- cubic HfN(100)/tetragonal Ta2Ni(101) stack: ML-r2SCAN+rVV10 contact potential difference Φ(film) − Φ(substrate) -2.15 eV
- hexagonal LaCu2(0001)/cubic Laves phase YRh2(111) stack: ML-r2SCAN+rVV10 contact potential difference Φ(film) − Φ(substrate) 0.94 eV
- P6422 TaSi2(0001) on P63/mmc Ti3AlC2(0001): ML-r2SCAN+rVV10 contact potential difference Φ(film) − Φ(substrate) -0.51 eV
- Cmcm TiSi2(010) on Pm-3m ZrRh3(110): ML-r2SCAN+rVV10 contact potential difference Φ(film) − Φ(substrate) 0.33 eV
- R-3m PdCoO2(0001) on Im-3m V(110): ML-r2SCAN+rVV10 contact potential difference Φ(film) − Φ(substrate) -0.18 eV
- orthorhombic HfSi2(021)/hexagonal NbN(10-11) stack: ML-r2SCAN+rVV10 contact potential difference Φ(film) − Φ(substrate) 1.20 eV
- P63/mmc Ru(0001) on Pm-3m HoHg(111): ML-r2SCAN+rVV10 contact potential difference Φ(film) − Φ(substrate) 1.63 eV
- cubic TmMg(100)/tetragonal NbAs(001) stack: ML-r2SCAN+rVV10 contact potential difference Φ(film) − Φ(substrate) -0.99 eV